Machine-learning estimates, not calculations

Formula, Case, Method, Remark, Result
monoclinic HfO2, single Se atom replacing O directly beside substitutional Mo on the Hf site, ML-HSE06, shallow levels aren't counted, +8/+6 thermodynamic level (from VBM) 0.38 eV
4H-SiC, nearest-neighbour configuration of the Cl-on-C substitution and an extra N atom between lattice sites, ML-estimated HSE06, -, binding energy associated with Cl_C(0) + N_i(-1) → Cl_C–N_i(-1) 1.36 eV